Estimates, from a fitted model

For each compound: ML-estimated energy gap [electron-volts]; ML-estimated bulk modulus K [GPa]; ML-estimated formation enthalpy [eV per atom]; ML-estimated total thermal conductivity [W/(cm K)]
Hf0.37Ti1.63O4 (Pbcn, orthorhombic), 3.22 183 -3.37 0.0315
GeTe3, 0.64 24.5 -0.09 0.0112
BiOCl0.2Br0.8, 2.77 45.8 -1.23 0.0089
CsV2S6, 1.18 18.3 -0.94 0.0132
BaMgSO, 4.15 64 -2.53 0.0266
SiNiRuO4, 2.26 156 -1.89 0.0420
Cs2Pb0.94Ba0.06Cl6, 3.04 10.7 -1.62 0.0059
CsV(GeO3)2, 2.56 71 -2.18 0.0264